compound  space group  method  remark  estimated band gap [eV]
Lu₆Ge₃SeBr₂₇Cl  C2/m, No. 12  ML-HSE06  -  2.91
Cr₁₁FeSi₂₄  C222, No. 21  ML-HSE06  -  0.79
KNaMgBr₂Cl₂  Pnma, No. 62  ML-DD-r2SCANH with spin-orbit coupling  -  7.57
Sr₆Mn₅O₁₆  Cmce, No. 64  ML-HSE06  -  3.72
SmCuS₂  P2₁/c, No. 14  ML-DD-r2SCANH  4f levels left out  2.11
CuZn₈(OH)Se₈Cl  P2₁/m, No. 11  ML-HSE06+D3  -  1.15
K₂PbSrF₆  C2/m, No. 12  ML-HSE06  -  5.90
LiSiSe₂  P2/m, No. 10  ML-HSE06  -  2.21
CsPd₂Al  I-42d, No. 122  ML-HSE06  -  0.00
C₆H₈BaO₁₀S₂  P-1, No. 2  ML-HSE06  -  4.53
Sr₂In₂S₅  P-43n, No. 218  ML-HSE06  -  2.52
Cu₆OsF₁₂  P-1, No. 2  ML-HSE06  -  0.12
C₁₄H₁₈Br₂N₂  P1, No. 1  an ML model of an optimally tuned hybrid  -  5.52
Sm₂P₃H₃O₉  P-31c, No. 163  ML-DD-RSH-CAM with spin-orbit coupling  4f levels left out  9.66
Be4O3(SeO4)  P312  ML-HSE06  -  4.79
BaMnSe2  Pnma  ML-HSE06  -  2.61
Li₂CdSiTe₂Se₂  Cm, No. 8  ML-HSE06  -  2.23
K₂LuIO₆  Fm-3m, No. 225  ML-DD-RSH-CAM with spin-orbit coupling  -  5.89
BiSbRhO₆  Fmm2, No. 42  ML-HSE06  -  0.12
C₃H₅ClN₂O  P2₁/c, No. 14  ML-HSE06  -  4.87
InTi₂F₈  Immm, No. 71  ML-HSE06  -  0.00
Sn₁₀Ge₅H₁₀N₅O₂F₃  P-1, No. 2  ML-HSE06  -  1.14
Sr₂PdO₃N  Cmcm, No. 63  ML-HSE06  -  0.00
Cs₄InSn₂Bi  C2/c, No. 15  ML-HSE06  -  1.01